Estimated by a model fitted to DFT

Formula; Case; Theory; Remark; Transition level above valence band (-1/-2) [eV]
4H-SiC; substitutional Pt on the Si site next to substitutional vanadium on the Si site; estimated HSE06 hybrid DFT; shallow levels aren't counted; 2.43